Estimates, from a fitted model

Q: What is the ML-estimated Debye temperature of LaRhB5?
A: 592 K.

Just to confirm, the room-temperature ML-estimated Debye temperature of Nb7Co3B8 is 622 K.

The ML-estimated Debye temperature Θ_D of SrPdGa₃ is close to 279 kelvins.